Estimated by a model fitted to DFT

Within ML-hybrid DFT (HSE06), the complex formed by Mo incorporated on the In sublattice and interstitial vanadium in bixbyite In$_2$O$_3$ (space group Ia$\bar{3}$) is found to have a binding energy (isolated defects minus complex) for $\mathrm{Mo_{In}}$[3+] + $\mathrm{vanadium_{i}}$[3+] -> ($\mathrm{Mo_{In}}$-$\mathrm{vanadium_{i}}$)[6+] of -2.71 eV.

Within ML-HSE06, the In_Hf-Re_Hf complex in monoclinic HfO2 is found to have a binding energy for all-neutral constituents of 3.44 eV.

Within ML-predicted HSE06, the 1NN complex of P at a site normally held by La with Ge occupying one La site in hexagonal La2O3 is found to have an energy released by the reaction Ge_La(-1) + P_La(+2) → Ge_La–P_La(+1) of 0.95 eV.

One Cu atom in an interstitial position adjacent to an interstitial O atom in monoclinic ZrO2 (space group P21/c) was studied in ML-predicted HSE06, where its binding energy of the complex formed via Cu_i(+1) + O_i(-2) → Cu_i–O_i(-1) equals 0.78 eV.